# Predictions of a model fitted to DFT for known or invented materials

Q: What does ML-DFT-r2SCAN give for Ba2Sr3Si10O25 (space group C2/c)?
A: The vibrational free energy (600 K) is -14 meV/atom.

Task: estimate the ML-DFT-r2SCAN result for AuY3O6 (space group P6522).
Answer: vibrational free energy (600 K) -63 meV/atom

Task: estimate the ML-r²SCAN+U result for Al₂BiO₅ (space group P3₂21, No. 154).
Answer: vibrational free energy (600 K) -23 meV/atom

Task: estimate the ML-DFT-r2SCAN result for AlH₆Na₃ (space group P2₁/c, No. 14).
Answer: vibrational free energy (600 K) 37 meV/atom

Task: estimate the ML-r²SCAN+U result for DyO₅PRu (space group Cm, No. 8).
Answer: vibrational free energy (600 K) -26 meV/atom

Q: What does ML-DFT-r2SCAN give for Sr2VPo16Te2Mo12 (space group R-3)?
A: The vibrational free energy (600 K) is -211 meV/atom.

Q: What does ML-r²SCAN+rVV10 give for BrC₆ClMn₂O₆ (space group P1̄, No. 2)?
A: The vibrational free energy (600 K) is -19 meV/atom.

Task: estimate the ML-r²SCAN+rVV10 result for ordered NbSe₀.₂₅S₀.₇₅ (space group P6̄m2, No. 187).
Answer: vibrational free energy (600 K) -96 meV/atom

Task: estimate the ML-DFT-r2SCAN result for N₂TmZr (space group R3̄m, No. 166).
Answer: vibrational free energy (600 K) -61 meV/atom

Q: What does ML-r²SCAN+rVV10 give for Sc₃Si₃Y (space group P6₃/m, No. 176)?
A: The vibrational free energy (600 K) is -108 meV/atom.

Task: estimate the ML-r²SCAN+rVV10 result for CuC₆O₄N₈H₄ (space group P1̄, No. 2).
Answer: vibrational free energy (600 K) 82 meV/atom

Task: estimate the ML-DFT-r2SCAN result for BaCs₂O₇Ta₂ (space group I4/mmm, No. 139).
Answer: vibrational free energy (600 K) -98 meV/atom

Task: estimate the ML-r²SCAN+U result for Mn₃Ni₃O₂₀V₂W₆ (space group R3, No. 146).
Answer: vibrational free energy (600 K) -45 meV/atom

Q: What does ML-r²SCAN+rVV10 give for OPb₂Sr₃ (space group Pbam, No. 55)?
A: The vibrational free energy (600 K) is -220 meV/atom.

Q: What does ML-DFT-r2SCAN give for BLa₃O₃Se₃ (space group P1̄, No. 2)?
A: The vibrational free energy (600 K) is -112 meV/atom.

Task: estimate the ML-r²SCAN+rVV10 result for Cs2Ba3Mg2Sb2S10 (space group C2/m).
Answer: vibrational free energy (600 K) -175 meV/atom

Task: estimate the ML-DFT-r2SCAN result for La5U2O12 (space group C2/m).
Answer: vibrational free energy (600 K) -87 meV/atom

Task: estimate the ML-DFT-r2SCAN result for Ti6Al2Ru (space group P-62m).
Answer: vibrational free energy (600 K) -112 meV/atom

Task: estimate the ML-DFT-r2SCAN result for BaO₆PdTe₂ (space group C2/c, No. 15).
Answer: vibrational free energy (600 K) -95 meV/atom

Q: What does ML-r²SCAN+U give for Cr₂MnO₆Pt (space group R3, No. 146)?
A: The vibrational free energy (600 K) is -19 meV/atom.

Task: estimate the ML-DFT-r2SCAN result for CdCuLaP₂ (space group P3m1, No. 156).
Answer: vibrational free energy (600 K) -169 meV/atom

Task: estimate the ML-r²SCAN+rVV10 result for Ba2InGe4BiS12 (space group R3m).
Answer: vibrational free energy (600 K) -153 meV/atom

Task: estimate the ML-DFT-r2SCAN result for CaK₆MgO₁₂Te₃ (space group P2₁2₁2, No. 18).
Answer: vibrational free energy (600 K) -96 meV/atom

Task: estimate the ML-r²SCAN+rVV10 result for Ni2SiTe2 (space group P63/mmc).
Answer: vibrational free energy (600 K) -147 meV/atom

Task: estimate the ML-DFT-r2SCAN result for As₂O₉Zr₂ (space group C2/m, No. 12).
Answer: vibrational free energy (600 K) -37 meV/atom

Q: What does ML-DFT-r2SCAN give for MgTcHgF10 (space group P1)?
A: The vibrational free energy (600 K) is -102 meV/atom.

Task: estimate the ML-r²SCAN+rVV10 result for Na₂SrTe₄Th (space group P2/m, No. 10).
Answer: vibrational free energy (600 K) -233 meV/atom

Task: estimate the ML-DFT-r2SCAN result for CuZn2MnO4 (space group I-42m).
Answer: vibrational free energy (600 K) -77 meV/atom

Q: What does ML-DFT-r2SCAN give for BGe₂O₈TlZn (space group P1̄, No. 2)?
A: The vibrational free energy (600 K) is -28 meV/atom.

Task: estimate the ML-r²SCAN+rVV10 result for CrP₂S₆ (space group R3, No. 146).
Answer: vibrational free energy (600 K) -95 meV/atom

Q: What does ML-DFT-r2SCAN give for CuCrSnS4 (space group P1)?
A: The vibrational free energy (600 K) is -115 meV/atom.

Q: What does ML-DFT-r2SCAN give for antiperovskite AlCTb₃?
A: The vibrational free energy (600 K) is -165 meV/atom.